# Values estimated by a neural network (not first-principles results)

Compound; Space group; System; Method; Remark; Result
La2AgSn3PdAu6; P-1; -; ML-r2SCAN; -; reflectance (550 nm) 56.1 %
ZnIn2SiAs4; I-42m; Si vacancy, in the growth that favours it most; ML-r²SCAN with HSE06 band edges; further charges may be stable; formation energy with Fermi level at valence band top (charge +2) 1.39 eV
Ba2La2Cu3O10; I4/mmm; -; ML-r2SCAN; -; lead of parallel spins over the best other order -18 meV per magnetic atom
triclinic Na2Ga5SbAs6; P-1; -; ML-r²SCAN+rVV10; -; formation energy with spin-orbit coupling -0.41 eV/atom
trigonal MnInIrO6; P-31c; -; ML-r²SCAN+U; -; universal anisotropy index 0.40
orthorhombic Rb2CuAlF7; Imma; -; ML-r2SCAN; -; hole mass (along c) 10.8 m_e
rhombohedral NdCo3(BO3)4; R32; -; ML-r²SCAN+U shifted to the HSE06 gap; -; direct absorption at 589 nm 0.0 per μm
orthorhombic Cu2Si; Pnma; -; ML-r2SCAN; -; elastic constant (C12) 117 GPa
NiRh6Si4; P-6m2; -; ML-r2SCAN; -; log moment slope with log volume 2.22
triclinic BaAuF5; P-1; -; ML-r²SCAN with spin–orbit coupling; -; valence spin splitting 0.00 meV
monoclinic Cs2ScUTe4; P2/m; -; ML-r²SCAN+rVV10; -; magnetisation 0.111 T
tetragonal GaRuO4; I41md; absolute temperature 300 K; ML-r²SCAN+U; -; tunnelling percent of conductivity 2.3